A fitted model's guesses for known or invented materials (not simulated directly).

ML-r²SCAN with HSE06 band edges predicts that Hg vacancy in HgMg2N2 in P-3m1 (in the growth that favours it most) (remark: further charges may be stable) has a midgap formation energy of 2.93 eV.

ML-DFT (r2SCAN) predicts that Rh$_3$V$_3$Se$_8$ in R-3m has a predicted E$_{gap}$ of 0.00 eV.

ML-r²SCAN+rVV10 with HSE06 band edges gives trigonal CaCd$_2$P$_2$ (10-11) on top of tetragonal XeF$_2$ (101) a VBO (film relative to the substrate) of 2.74 eV.

ML-DFT (r2SCAN) gives NdPt$_2$Ag$_2$ in Fddd a bulk modulus of 119 GPa.